Task: estimate the ML-r2SCAN with HSE06's shift result for amorphous aluminum germanium boron phosphorus oxide (Ge/(Al+Ge+B+P) = 0.22, B/(Al+Ge+B+P) = 0.13, P/(Al+Ge+B+P) = 0.03) (remark: a learned potential made the glass; this method failed a lab check).
Answer: estimated Tauc bandgap Eg 5.01 eV

Task: estimate the ML-r2SCAN with HSE06's shift result for amorphous silicon lanthanum aluminum oxide (La/(Si+La+Al) = 0.33, Al/(Si+La+Al) = 0.31) (remark: a learned potential made the glass; this method failed a lab check).
Answer: estimated Tauc bandgap Eg 6.34 eV

Task: estimate the ML-r2SCAN with HSE06's shift result for amorphous BAlSiON (22.3 at.% B, 10.5 at.% Al, 9.3 at.% Si, 38.2 at.% O and 19.7 at.% N) (remark: a learned potential made the glass; this method failed a lab check).
Answer: estimated Tauc bandgap Eg 5.32 eV

Q: What does ML-r2SCAN with HSE06's shift give for amorphous S-Sb-Ag (25 at.% Sb and 15 at.% Ag, balance S) (remark: a learned potential made the glass; this method failed a lab check)?
A: The estimated Tauc bandgap Eg is 1.57 eV.

Q: What does ML-r2SCAN with HSE06's shift give for amorphous Y-La-Al-O (cation ratio Y:La:Al = 79:14:7) (remark: a learned potential made the glass; this method failed a lab check)?
A: The estimated Tauc bandgap Eg is 5.27 eV.

Q: What does ML-r2SCAN with HSE06's shift give for amorphous silicon germanium yttrium oxide (Ge/(Si+Ge+Y) = 0.32, Y/(Si+Ge+Y) = 0.26) (remark: a learned potential made the glass; this method failed a lab check)?
A: The estimated Tauc bandgap Eg is 5.55 eV.

Task: estimate the ML-r2SCAN with HSE06's shift result for amorphous silicon strontium lithium oxide (Sr/(Si+Sr+Li) = 0.39, Li/(Si+Sr+Li) = 0.13) (remark: a learned potential made the glass; this method failed a lab check).
Answer: estimated Tauc bandgap Eg 5.97 eV

Q: What does ML-r2SCAN with HSE06's shift give for amorphous silicon hafnium aluminum oxide (Hf/(Si+Hf+Al) = 0.39, Al/(Si+Hf+Al) = 0.17) (remark: a learned potential made the glass; this method failed a lab check)?
A: The estimated Tauc bandgap Eg is 6.03 eV.

Task: estimate the ML-r2SCAN with HSE06's shift result for amorphous aluminum silicon hafnium lanthanum oxide (Si/(Al+Si+Hf+La) = 0.19, Hf/(Al+Si+Hf+La) = 0.07, La/(Al+Si+Hf+La) = 0.07) (remark: a learned potential made the glass; this method failed a lab check).
Answer: estimated Tauc bandgap Eg 6.35 eV

Task: estimate the ML-r2SCAN with HSE06's shift result for amorphous Si54Mg46 oxynitride with 39% N (remark: a learned potential made the glass; this method failed a lab check).
Answer: estimated Tauc bandgap Eg 4.90 eV

Q: What does ML-r2SCAN with HSE06's shift give for amorphous Te-Sb-Ge (11 at.% Sb and 8 at.% Ge, balance Te) (remark: a learned potential made the glass; this method failed a lab check)?
A: The estimated Tauc bandgap Eg is 0.52 eV.

Task: estimate the ML-r2SCAN with HSE06's shift result for amorphous Si74Al14B12 oxide (remark: a learned potential made the glass; this method failed a lab check).
Answer: estimated Tauc bandgap Eg 7.41 eV